Estimates, from a fitted model

For each compound: ML-estimated highest phonon frequency ω_max [cm⁻¹]; ML-estimated polycrystalline shear modulus [GPa]; ML-estimated hardness [HV]
CSn2O4 = 1400, 14.6, 314
Li2Zn(TeCl4)2 = 390, 8.6, 107
F-43m InSb0.15As0.85 = 220, 27.5, 351
P6/mmm CsF12 = 990, 4.65, 69
PtNaCsC2 = 1800, 18.1, 300
P4/nmm NdFeP0.3As0.7O = 500, 53, 583
Gd1.88La0.12O3 = 590, 58, 787
Na0.6Li0.4V2O5 = 1000, 30.9, 559
nickel pernitride = 1100, 125, 1463
Pnma RbSeHfN = 620, 36.3, 416
Cmcm PbOsO3 = 610, 67, 701
CeZrSb3 = 200, 36.3, 338
GaCsC2 = 1600, 12.6, 294
TiBaTe3 = 240, 16.5, 164
Cs3Ni2F7 = 480, 15.7, 174
SnCu2MgTe4 = 260, 17.7, 201